Crystal, Space group, Functional, Result
K4Br7ClF4, P4/mmm, ML-r²SCAN+rVV10, bulk modulus K 21 GPa
Au2RuTe3, "Cm, No. 8", ML-r²SCAN+rVV10, shear modulus μ 21 GPa